# Properties predicted by machine learning for materials that may not exist (not first-principles results)

Sb2S6O21 (P-1) | ML-r2SCAN+rVV10 | me* 3.4 m0
Hf2ZrZn6Po2O (P1) | ML-r2SCAN, quasi-harmonic to first order | r2SCAN-calculated average linear thermal expansivity at T = 300 K 14.2 ×10⁻⁶ K⁻¹
Sr2PbTe3 (P-3m1) | ML-r2SCAN+rVV10, averaged at 300 K | mean hole effective mass mh* 0.68 m0
ZrC/H-terminated diamond(110) interface | ML-r²SCAN | interface energy 0.97 J/m²
LuVO4 (P2/c), V on Lu's site | ML-r2SCAN with HSE06 band edges (remark: further charges may be stable) | (0/−) defect level above the top of the valence band 2.88 eV
GaF3(01-12) [R-3c]/MgO(100) [Fm-3m] heterointerface | ML-r2SCAN+rVV10 with HSE06 band edges | valence band lineup (film measured from the substrate) -5.47 eV
Bi12SiO20 (I-4), (130) surface | ML-r²SCAN | E_vac − E_VBM 5.08 eV
Cs2Re3N6H (P63/mcm) | ML-r2SCAN+rVV10 | predicted energy band gap 0.00 eV
SrAu2Si2 (P2) | ML-r²SCAN | bulk modulus K 90 GPa
BaAg5(11-21) [P6/mmm] grown on InSe(0001) [P-6m2] | ML-r2SCAN+rVV10 (remark: this method failed a lab check) | work of separation per unit area 0.64 J/m²
interface between Cu(111) and Ti-terminated Ti2AlC(0001) (211 MAX structure) | ML-r2SCAN+rVV10 (remark: this method failed a lab check) | interface separation energy 4.30 J/m²
Ti6Ga (R-3m) | ML-r²SCAN | shear modulus 52 GPa
Na3V9Cr3GeO23 (P21/m) | ML-r2SCAN+U | predicted energy band gap 0.57 eV
Na2LiInF6 (P21/c) | ML-r2SCAN+U, with HSE06's ε∞ | ε(0) 8.2
Mg3V (Pm-3m), (110) surface | ML-r²SCAN | surface energy per unit area 0.99 J/m²
MgS/Al0.25Ga0.75As on GaAs(001) | ML-HSE06 with spin–orbit coupling (remark: this method failed a lab check) | valence band lineup (first layer measured from the second layer) -2.35 eV
Ca4AgAuO6 (Cmcm), Ca_Au defect | ML-DD-RSH-CAM (remark: further charges may be stable) | (0/−) defect level above the top of the valence band 1.20 eV
melt-quenched amorphous ZrO2-Al2O3-Ta2O5-SiO2 (18.2 mol% Al2O3, 11.7 mol% Ta2O5 and 6.5 mol% SiO2, balance ZrO2) | ML-r2SCAN+rVV10 (remark: a learned potential made the glass) | Young's modulus E 128 GPa
H2Cu2Se4O11 (P-1) | ML-r2SCAN and HSE06 | optical dielectric constant 3.24
NaSrZn3Si (Fmmm) | ML-r2SCAN+rVV10 | enthalpy of formation -0.21 eV per atom
Rh4SnCu (P21/m), (011) surface | ML-r²SCAN | meta-GGA (r2SCAN) adsorption energy for *C 1.67 eV
LiZn2GaSe4 (I-42m), Li_i migration, ion charge: 1, path: the easiest | ML-HSE06 on a learned potential's paths | Em 0.46 eV
CsCuCdS2 (Cmme) | ML-r²SCAN | enthalpy of formation -0.88 eV per atom
Sc3N2 (C2/m), (101) surface | ML-r2SCAN+rVV10 | work function Φ 2.74 eV